Compound	Symmetry	System	Theory	Remark	Result
amorphous Sc40Si40Y11Al9 oxide	-	-	ML-HSE06	a learned potential made the glass	predicted Eg (with band tails) 5.56 eV
Sc6Bi5Sb	C2/m	(20-3) surface	ML-r²SCAN+rVV10	-	E_surf 0.78 J/m^2
SrTi0.25Ge0.75O3/Ba0.5Pb0.5Hf0.25Ge0.75O3 heterojunction on a (001) NdGaO3 substrate	-	-	an ML model of a dielectric-dependent hybrid+SOC	this method failed a lab check	valence band offset ΔEv (positive if lower in Ba0.5Pb0.5Hf0.25Ge0.75O3) -0.64 eV
CaAg5	F-43m, no. 216	-	ML-PBEsol+SOC	-	electron-phonon resistivity at 300 K 11.1 μΩ cm